Formula  Theory  Remark  Young's modulus [GPa]
amorphous Zn51Sn32Cr17 oxide  ML-r²SCAN+rVV10  a learned potential made the glass  103
a-Mo56Ta30Co14 (at.%)  ML-DFT (r2SCAN)  a learned potential made the glass; the modulus is about 15% above a fully relaxed glass's  157
a-Ti57Cu32Ni11 (at.%)  ML-DFT (r2SCAN)  a learned potential made the glass; the modulus is about 15% above a fully relaxed glass's  98
a-Ta74Hf13Co13 (at.%)  ML-DFT (r2SCAN)  a learned potential made the glass; the modulus is about 15% above a fully relaxed glass's  128
melt-quenched amorphous Ge23Sb20Se57 (at.%)  ML-r²SCAN+rVV10  a learned potential made the glass  20.8
amorphous Sr5Te84Se11  ML-r²SCAN+rVV10  a learned potential made the glass  19.5
melt-quenched amorphous C30H40Si30 (mass density 2.361 g cm⁻³)  ML-r²SCAN+rVV10  a learned potential made the glass  166
amorphous Sc38Ge9Te53  ML-r²SCAN+rVV10  a learned potential made the glass  40.9
amorphous In67Sn26Ag7 oxide  ML-r²SCAN+rVV10  a learned potential made the glass  109
melt-quenched amorphous Si0.59Ge0.41O0.563N0.958  ML-r²SCAN+rVV10  a learned potential made the glass  152
amorphous Nb71W29 oxynitride with 50% N  ML-r²SCAN+rVV10  a learned potential made the glass  110
amorphous Sb4Ti75Se21  ML-r²SCAN+rVV10  a learned potential made the glass  103
melt-quenched amorphous Si0.57B0.21Zr0.15Ca0.07O1.029N0.53  ML-r²SCAN+rVV10  a learned potential made the glass  100
melt-quenched amorphous Sb16Se53S31 (at.%)  ML-r²SCAN+rVV10  a learned potential made the glass  13.9
melt-quenched amorphous Ge36Sb17Se47 (at.%)  ML-r²SCAN+rVV10  a learned potential made the glass  28.0
amorphous Bi63Si37 oxide  ML-r²SCAN+rVV10  a learned potential made the glass  54